Machine-learning estimates for real and hypothetical materials:

[ML-r²SCAN+rVV10] C4H12AuN (P4/nmm): transverse wave speed c_T = 1.47 km s⁻¹
[ML-r²SCAN] HfZr2ScTi (P-42m): elastic anisotropy index Aᵁ = 0.279